Q: What does ML-DFT (r2SCAN) give for glassy 66HfO2–22SiO2–12MgO (mol%) (remark: a learned potential made the glass)?
A: The εs is 14.1.

Q: What does ML-DFT (r2SCAN) give for Ba2AgIn4Ga3 (P63/mmc, No. 194)?
A: The B0 is 46.4 GPa.

Q: What does ML-DFT (r2SCAN) give for the (110) surface of Nb4Sb3AsAu4 (F-43m, No. 216)?
A: The r²SCAN adsorption energy of H is -0.53 eV.

Task: estimate the ML-DFT (r2SCAN) result for NiSi2 on 6H-SiC(0001).
Answer: areal energy density of the interface 1.57 J m-2

Q: What does ML-DFT (r2SCAN) give for the interface between LaPb3 and H-terminated diamond (111)?
A: The areal energy density of the interface is -0.55 J m-2.

Task: estimate the ML-r²SCAN with HSE06 band edges result for V_N in Al2(PtN2)3 (R-3c, No. 167) (remark: further charges may be stable).
Answer: ε(1+/0) − Ev 1.07 eV

Task: estimate the ML-r²SCAN+U+rVV10 result for the (-111) surface of Ni11V6O26 (P-1, No. 2).
Answer: ionization potential 6.67 eV

Q: What does ML-DFT (r2SCAN) give for glassy 83Ga2O3–17Al2O3 (mol%) (remark: a learned potential made the glass)?
A: The formation energy E_f is -2.39 eV atom⁻¹.